Estimates, from a fitted model

For each compound: ML-estimated mean atomic volume [Å^3]; ML-estimated Debye temperature [kelvin]; ML-estimated enthalpy of formation from the elements [eV per atom]; ML-estimated highest phonon frequency ω_max [wavenumbers]
PrZr2H11 = 9.09, 483, -0.42, 1726
Ga2I2O2La11 (No. 14) = 29.7, 181, -1.24, 306
C8H5Fe2O6Se0.08S1.92 = 13.94, 280, -0.49, 3184
Sr3Mo3O11 = 14.49, 360, -2.69, 877
Zn10.12Cu0.88Ir2 = 14.18, 312, -0.22, 252
MnH2 (No. 139) = 7.58, 523, -0.11, 1487
Li4Be3N3ClO12 = 11.57, 450, -1.57, 1569
Ba9N11O5F4 = 18.35, 232, -1.97, 1733
K0.4Na1.6W2O7 = 14.54, 300, -2.26, 1013
Tb3SeBr (R3m) = 26.6, 198, -1.46, 193
Ca2O6RuTm = 12.47, 478, -2.80, 760
Lu2WO2 = 14.64, 323, -2.24, 483
La2AlSi2 = 23.9, 349, -0.75, 413
Sr6C2O (P-3m1) = 29.5, 220, -0.68, 418
Na2SrNiI2O8 = 14.66, 303, -1.40, 773
SmCa = 38.2, 184, -0.05, 130
Li2Na3SiP3 = 19.12, 408, -0.68, 509
KTbC8S8 = 20.9, 215, -0.16, 1583
Nb2Si = 16.25, 484, -0.61, 423
PClO2F8 = 14.18, 188, -1.75, 1438
B3Sb3F22 = 14.18, 229, -2.55, 1127
Eu4Zr5Si4O22 = 13.13, 471, -3.55, 934
Ca3In2P4O16 = 12.16, 479, -2.80, 1158
K2LiFeF6 = 13.20, 401, -2.96, 552